Estimated by a model fitted to DFT

- cubic LaNi2(100)/tetragonal FeNi(001): surrogate r2SCAN+rVV10 interface separation energy 3.61 J/m2
- Li(110)–KBr(110) (rock salt structure) interface: surrogate r2SCAN+rVV10 (remark: this method failed a lab check: a work of adhesion's change between two substrates) work of interfacial separation per unit area 0.36 J/m2
- NaTl-type LiGa(111)/cubic LaMg(111): surrogate r2SCAN+rVV10 interface separation energy 1.46 J/m2
- TiO2(100) [P4_2/mnm]/cubic YN(100): surrogate r2SCAN+rVV10 interface separation energy 0.76 J/m2
- I41/amd Sn(110) on Cmcm CaAg(111): surrogate r2SCAN+rVV10 interface separation energy 1.57 J/m2
- orthorhombic Ir2Si(010)/TaN(10-11) [P-62m]: surrogate r2SCAN+rVV10 interface separation energy 3.8 J/m2
- cubic LaPd3(110)/tetragonal CuAl2(211): surrogate r2SCAN+rVV10 interface separation energy 3.54 J/m2
- cubic ScPd3(111)/trigonal MgO2H2(0001): surrogate r2SCAN+rVV10 (remark: this method failed a lab check: work of separation) interface separation energy 0.97 J/m2
- AgMg(110)–MoN-terminated MoN(11−20) (δ-MoN structure) interface: surrogate r2SCAN+rVV10 (remark: this method has passed no lab check, and failed one on pairs that react) work of interfacial separation per unit area 2.34 J/m2
- bcc Na(110)/antiperovskite Ti3InN(100): surrogate r2SCAN+rVV10 interface separation energy 0.98 J/m2
- La(001)–ZnTiO3(0001) (ilmenite structure) interface: surrogate r2SCAN+rVV10 (remark: this method failed a lab check: a work of adhesion's change between two substrates) work of interfacial separation per unit area 2.24 J/m2
- sillenite Bi12GeO20(110)/cubic ZrO2(110): surrogate r2SCAN+rVV10 interface separation energy 1.48 J/m2
- rhombohedral Ag3AsSe3(11-20)/orthorhombic Sr2PdO3(001): surrogate r2SCAN+rVV10 interface separation energy 0.6 J/m2
- cubic Li2AgSb(110)/cubic ScN(100): surrogate r2SCAN+rVV10 interface separation energy 0.72 J/m2
- cubic ScNiSb(110)/cubic C(111): surrogate r2SCAN+rVV10 interface separation energy 3.68 J/m2
- rock-salt GdSb(100)/rhombohedral Ga2O3(10-11): surrogate r2SCAN+rVV10 (remark: this method failed a lab check: work of separation) interface separation energy 2.03 J/m2
- orthorhombic Nb3B4(101)/orthorhombic Sr2SnS4(010): surrogate r2SCAN+rVV10 (remark: this method failed a lab check: work of separation) interface separation energy 2.15 J/m2
- D022 NbGa3(101)/rhombohedral BaSnF6(01-12): surrogate r2SCAN+rVV10 (remark: this method failed a lab check: work of separation) interface separation energy 0.59 J/m2
- oP10-CrB4(001)/wurtzite-derived Zn2PN3(100): surrogate r2SCAN+rVV10 (remark: this method failed a lab check: work of separation) interface separation energy 2.06 J/m2
- double perovskite Ca3WO6(010)/monoclinic Sr2B2O5(001): surrogate r2SCAN+rVV10 interface separation energy 1.27 J/m2
- cubic TiIr3(110)/monoclinic Ir4Si5(001): surrogate r2SCAN+rVV10 interface separation energy 5.23 J/m2
- TiSi2(111) [Fddd]/cubic TbHg(100): surrogate r2SCAN+rVV10 interface separation energy 2.93 J/m2
- trigonal CaMg2As2(0001)/rock-salt MgO(100): surrogate r2SCAN+rVV10 interface separation energy 0.6 J/m2
- hexagonal Ru(0001)/tetragonal TlInSe2(100): surrogate r2SCAN+rVV10 (remark: this method failed a lab check: work of separation) interface separation energy 1.62 J/m2